O4 Ti1 Tl1 (#62); ML-hybrid DFT (HSE06); predicted band gap 2.17 eV